Al2O3/crystalline Ti3ScN4 interface / ML-r2SCAN meta-GGA (remark: a learned potential made the glass; this method failed a lab check) / effective metal work function: 3.4 eV
ZrO2/crystalline WGaN2 interface, with 7 interfacial O atoms per nm² / ML-r2SCAN meta-GGA (remark: a learned potential made the glass; this method failed a lab check) / effective metal work function: 4.9 eV